| formula | space group | theory | remark | result |
|---|---|---|---|---|
| RhGa contact on zinc sulfide (001) | - | ML-r2SCAN | - | interfacial energy σ 1.2 J/m² |
| Ag8Bi7Cl40K8Rh(10-1) | P-1 | ML-r2SCAN | - | ionization potential (IP) 6.1 eV |
| K2MgSnTe4 | I-4 | ML-GW (G0W0 from HSE06) | - | predicted band gap E_g 2.6 eV |
| AgCl4Cs2K | Cmcm | ML-HSE06 | - | predicted band gap E_g 4.7 eV |
| melt-quenched amorphous Ga–In–Te–Se (15 at.% Ga, 4 at.% In, 16 at.% Te and 65 at.% Se) | - | ML-r²SCAN+rVV10 | a learned potential made the glass | mass density 4.8 g/cm^3 |
| In0.6875Ga0.3125P/In0.375Ga0.625P on GaAs(110) | - | ML-HSE06 + SOC | this method failed a lab check | valence band step from the second layer to the first layer 0.1 eV |
| Te3Y2(0001) | R-3m | ML-r²SCAN+rVV10 | - | ionization potential (IP) 6.2 eV |
| potassium tantalate–Ba0.5Pb0.5HfO3 heterointerface, coherently strained to (001)-oriented NdGaO3 | - | an ML model of a dielectric-dependent hybrid + SOC | this method failed a lab check | conduction band step from the first layer to the second layer 0.9 eV |
| gillespite-type BaCrO10Si4 | - | ML-LDA | - | incompressibility 86 GPa |
| boron arsenide (110)/barium hydride bromide (001) junction | - | ML-r²SCAN+rVV10 | this method failed a lab check | interface separation energy 0.2 J/m² |
| PbGeO3/BaZrO3 on PbSnO3(001) | - | an ML model of a dielectric-dependent hybrid + SOC | this method failed a lab check | conduction band step from the first layer to the second layer 3.2 eV |
| melt-quenched amorphous hafnium phosphorus oxynitride (Hf0.88P0.12O1.009N0.701) | - | ML-r²SCAN with HSE06's shift | a learned potential made the glass; this method failed a lab check | predicted Tauc gap 3.5 eV |
| K2Si7 | P-3m1 | ML-r2SCAN | - | predicted band gap E_g 0.0 eV |
| Sr0.5Pb0.5SnO3/Sr0.5Pb0.5ZrO3 on SrSnO3(001) | - | an ML model of a dielectric-dependent hybrid + SOC | this method failed a lab check | conduction band step from the first layer to the second layer 1.4 eV |
| FeSn2(100) | C2/m | ML-r²SCAN+rVV10 | - | WF 4.3 eV |
| Cu2MnSiTe4 | I-42m | ML-r²SCAN and r²SCAN+rVV10 | - | high-frequency dielectric constant ε_∞ 10 |